formula  symmetry  system  theory  remark  result
Ca2Ir6Ni  Fm-3m  (210) surface  ML-DFT (PBEsol)  -  surface energy γ 1.93 J/m^2
Co18Cu6NiPt3Sn8  I-4c2, #120  -  ML-DFT (r2SCAN)  -  plasma frequency ωp 4.10 eV
a-SiO2/(Pa,Be)Ox/a-HfO2 (Pa:Be = 75:25 in the interlayer)  -  -  ML-DFT (r2SCAN)  a learned potential made the glass; this method failed a lab check; the HfO2 is largely crystalline  threshold-voltage change (ΔVTH) -0.141 V
rhombohedral MoB2 (10-14) deposited on orthorhombic Ag2SiO3 (001)  -  -  ML-r2SCAN+rVV10 with HSE06 band edges  this method failed a lab check  electron barrier height 0.43 eV
TaPd12Al3  P4/mmm  (110) surface  ML-DFT (r2SCAN)  -  WF 4.47 eV
BaCaHf7O16  R3  -  ML-r2SCAN0  -  formation energy from the elements -3.76 eV atom⁻¹
amorphous Al69Zr21Hf7Y3 oxide  -  -  ML-DFT (r2SCAN)  a learned potential made the glass  dielectric constant κ (static) 12.7
(B2O3)0.324(GeO2)0.561(Al2O3)0.115 glass  -  -  ML-r2SCAN with HSE06's shift  a learned potential made the glass; this method failed a lab check  predicted band gap energy by the Tauc method 5.55 eV
Pt2SnIn intermetallic  Fm-3m, #225  (211) face  ML-DFT (r2SCAN)  -  surface energy γ 0.75 J/m^2
hafnium tungsten chloride HfW3Cl10  Pnnm, #58  -  ML-r2SCAN+rVV10  -  formation energy from the elements -1.39 eV atom⁻¹
tantalum niobium nitride TaNbN2  Pmmn, #59  -  ML-DFT (r2SCAN)  -  plasma frequency ωp 1.72 eV
amorphous Si89Ti11 oxide  -  -  ML-DFT (r2SCAN)  a learned potential made the glass  dielectric constant κ (static) 4.30
In13Ge19Sb18Te50 glass (at.%)  -  -  ML-DFT (r2SCAN)  a learned potential made the glass  dielectric constant κ (static) 35.1
Fm-3m Au(100) on F-43m GaSb(110)  -  -  ML-r2SCAN+rVV10 with HSE06 band edges  this method failed a lab check  electron barrier height 0.50 eV
Th2Ir3Al intermetallic  R-3m, #166  -  ML-DFT (r2SCAN)  -  plasma frequency ωp 4.24 eV
Hf2S6Te  C2/m, #12  Al incorporated on the Hf sublattice (Al_Hf), growth conditions most conducive to defect formation  ML-r2SCAN+rVV10 with HSE06 band edges  further charges may be stable  energy of defect formation with the Fermi level at the gap centre 0.34 eV
zinc cadmium selenide ZnCd2Se3  Cc, #9  -  ML-DFT (r2SCAN)  -  optical dielectric constant calculated with r2SCAN 6.54
(TiO2)0.611(Al2O3)0.201(Ta2O5)0.188 glass  -  -  ML-r2SCAN+rVV10  a learned potential made the glass  per-atom formation energy -3.18 eV atom⁻¹
Sr12Pt6Pb intermetallic  Im-3, #204  -  ML-DFT (r2SCAN)  -  bulk modulus 31.8 GPa
amorphous Pr0.7Tm0.3O1.5 on GaN  -  -  ML-r2SCAN with hybrid band edges  a learned potential made the glass; this method failed a lab check; 4f levels left out  conduction-band offset (Pr0.7Tm0.3O1.5 minus GaN) 1.44 eV
HO8Se2Tl3  C2/c, #15  (110) face, from the bulk band edges  ML-hybrid DFT (HSE06)  -  ionization potential 7.06 eV
Re2P on CdTe(110)  -  -  ML-r2SCAN with HSE06 band edges  this method failed a lab check  electron barrier height 0.19 eV
Cu (111) coating on pseudobrookite-structured Ta3N5 (011)  -  -  ML-r2SCAN+rVV10  this method failed a lab check  work of interfacial separation per unit area 1.43 J/m^2
AgCoCuNiSi4  P31m, #157  -  ML-DFT (r2SCAN)  -  electrical resistivity at 300 K 13.3 micro-ohm cm